Estimated by a model fitted to DFT

Calculations on Sc₃InN(110) (Pm3̄m) covered by Y₂C(0001) (R3̄m) with ML-predicted r2SCAN+rVV10 yield a separation work of 1.5 J/m².
With ML-predicted r2SCAN+rVV10, we obtain for YZn(100) (Pm3̄m) covered by Nb₃Se₄(112̄0) (P6₃/m) a separation work of 2.1 J/m².
Calculations on RuAl(111) (Pm3̄m) covered by PtSe₂(0001) (P3̄m1) with ML-predicted r2SCAN+rVV10 yield a separation work of 2 J/m².
With ML-predicted r2SCAN+rVV10, we obtain for ZnS(100) (F4̄3m) covered by Cu₂WS₄(001) (I4̄2m) a separation work of 0.4 J/m².
Calculations on C2/c MgGeO3(110) on Pnma SrIn2O4(101) with ML-predicted r2SCAN+rVV10 yield a separation work of 0.9 J/m².
Calculations on GdNbO₄(110) (C2/c) covered by ScPt(110) (Pm3̄m) with ML-predicted r2SCAN+rVV10 (remark: this method failed a lab check: work of separation) yield a separation work of 1.9 J/m².
With ML-predicted r2SCAN+rVV10, we obtain for P63/mmc Hf(0001) on P63/mmc Ru(0001) a separation work of 5.4 J/m².
Calculations on KMgF₃(100) (Pm3̄m) covered by SmRh(100) (Pm3̄m) with ML-predicted r2SCAN+rVV10 (remark: this method failed a lab check: work of separation) yield a separation work of 0.9 J/m².
Calculations on K(110) on top of YTaO₄(010) (M′-fergusonite type) with ML-predicted r2SCAN+rVV10 (remark: this method failed a lab check: a work of adhesion's change between two substrates) yield an ideal work of separation (W_sep) of 0.6 J/m².
Calculations on BeAl₂O₄(101) (Pnma) covered by La₄Ti₃O₁₂(101̄4) (R3̄) with ML-predicted r2SCAN+rVV10 yield a separation work of 2 J/m².
Calculations on V₃B₂(110) (P4/mbm) covered by Zr(101̄1) (P6₃/mmc) with ML-predicted r2SCAN+rVV10 yield a separation work of 4.9 J/m².
Calculations on ZrGe(001) (Pnma) covered by PtIn₂(111) (Fm3̄m) with ML-predicted r2SCAN+rVV10 yield a separation work of 1.7 J/m².
With ML-predicted r2SCAN+rVV10, we obtain for P63/mcm Nb5N6(0001) on P-3m1 Pr2O2S(0001) (remark: this method failed a lab check: work of separation) a separation work of 1.5 J/m².
With ML-predicted r2SCAN+rVV10, we obtain for ScCl₃(0001) (R3̄) covered by Tb(0001) (P6₃/mmc) (remark: this method failed a lab check: work of separation) a separation work of 0.9 J/m².
Calculations on La₂Zr₂O₇(110) (Fd3̄m) covered by Nb₆C₅(111̄) (C2/m) with ML-predicted r2SCAN+rVV10 (remark: this method failed a lab check: work of separation) yield a separation work of 1.3 J/m².
With ML-predicted r2SCAN+rVV10, we obtain for Mg₃NF₃(100) (Pm3̄m) covered by HfO₂(101) (P4₂/nmc) a separation work of 1.3 J/m².
With ML-predicted r2SCAN+rVV10, we obtain for RbDyS₂(112̄0) (R3̄m) covered by GdNbO₄(010) (C2/c) a separation work of 0.7 J/m².
Calculations on CdSe(110) (F4̄3m) covered by Nb₅Ge₃(110) (I4/mcm) with ML-predicted r2SCAN+rVV10 (remark: this method failed a lab check: work of separation) yield a separation work of 2 J/m².
With ML-predicted r2SCAN+rVV10, we obtain for SnO₂(100) (P4₂/mnm) covered by Al(110) (Fm3̄m) (remark: this method failed a lab check: work of separation) a separation work of 2.5 J/m².
Calculations on Ni(111) on top of B-terminated ReB₂(0001) (rhenium diboride type) with ML-predicted r2SCAN+rVV10 (remark: this method has passed no lab check, and failed one on pairs that react) yield an ideal work of separation (W_sep) of 4.2 J/m².
Calculations on BaMoO₃(100) (Pm3̄m) covered by LiPd(0001) (P6̄m2) with ML-predicted r2SCAN+rVV10 yield a separation work of 1.9 J/m².
With ML-predicted r2SCAN+rVV10, we obtain for Pr₂O₃(100) (Ia3̄) covered by LaZn(100) (Pm3̄m) (remark: this method failed a lab check: work of separation) a separation work of 1.6 J/m².
With ML-predicted r2SCAN+rVV10, we obtain for NbN(100) (Fm3̄m) covered by MoP(101̄0) (P6̄m2) a separation work of 3.1 J/m².
Calculations on I4/mcm Hf2Ge(112) on P63mc BeO(0001)B with ML-predicted r2SCAN+rVV10 (remark: this method failed a lab check: work of separation) yield a separation work of 1.7 J/m².
Calculations on MgAl₂O₄(110) (Fd3̄m) covered by ZrGeTe₄(010) (Cmc2₁) with ML-predicted r2SCAN+rVV10 yield a separation work of 0.4 J/m².
Calculations on NbSb₂(101̄) (C2/m) covered by PtCoO₂(0001) (R3̄m) with ML-predicted r2SCAN+rVV10 yield a separation work of 3.5 J/m².
Calculations on LaYO₃(100) (Pnma) covered by Pd₃Sn(100) (Pm3̄m) with ML-predicted r2SCAN+rVV10 (remark: this method failed a lab check: work of separation) yield a separation work of 1.5 J/m².
With ML-predicted r2SCAN+rVV10, we obtain for P-4m2 AlInP2(112) [zincblende (110)] on I41/a SrZnF4(001) a separation work of 0.9 J/m².
With ML-predicted r2SCAN+rVV10, we obtain for YNiBi(100) (F4̄3m) covered by Ag₂SiS₃(001) (P2₁/c) a separation work of 1.6 J/m².
Calculations on MgSe(100) (Fm3̄m) covered by Zr₅Si₃(101̄0) (P6₃/mcm) with ML-predicted r2SCAN+rVV10 (remark: this method failed a lab check: work of separation) yield a separation work of 1.8 J/m².
Calculations on PrMg(111) (Pm3̄m) covered by SmRh(110) (Pm3̄m) with ML-predicted r2SCAN+rVV10 yield a separation work of 2.3 J/m².
With ML-predicted r2SCAN+rVV10, we obtain for MgAg(100) (Pm3̄m) covered by YIr₂(111) (Fd3̄m) a separation work of 2.8 J/m².